Estimates from a network trained on simulations for materials that may not exist.

Calculations on orthorhombic SrMg2Ti2O7 in Imm2 with ML-DFT (r2SCAN) yield a modulus of elasticity in shear of 75 GPa. Calculations on monoclinic Sr6ZnCu2WO14 in C2 with ML-r2SCAN+U yield a modulus of elasticity in shear of 56 GPa. Calculations on tetragonal Ra42Sc14RhI7O9F6 in I-4m2 with ML-r2SCAN+rVV10 yield a modulus of elasticity in shear of 10.8 GPa. Calculations on Li6Mg3Sn12Sb4Te18 in P1 with ML-r2SCAN+rVV10 yield a modulus of elasticity in shear of 17.1 GPa. Calculations on monoclinic Y3GaSe2 in C2/c with ML-DFT (PBEsol) yield a modulus of elasticity in shear of 42.7 GPa. Calculations on monoclinic K2La2Cu3F14 in P21 with ML-DFT (r2SCAN) yield a modulus of elasticity in shear of 23.6 GPa. Calculations on triclinic Rb4SnSiSe6 in P1 with ML-r2SCAN+rVV10 yield a modulus of elasticity in shear of 6.9 GPa. With ML-DFT (PBEsol), we obtain for orthorhombic sodium germanate in Cmc21 a modulus of elasticity in shear of 26.7 GPa. With ML-DFT (r2SCAN), we obtain for orthorhombic V2N3 in Cmc21 a modulus of elasticity in shear of 62 GPa. Calculations on monoclinic BaZr2SeO8 in P21 with ML-DFT (r2SCAN) yield a modulus of elasticity in shear of 45.4 GPa. Calculations on tetragonal strontium bromide in P42/mnm with ML-r2SCAN+rVV10 yield a modulus of elasticity in shear of 7.2 GPa. Calculations on tetragonal La4CoZn3 in P4/mmm with ML-DFT (r2SCAN) yield a modulus of elasticity in shear of 24.8 GPa.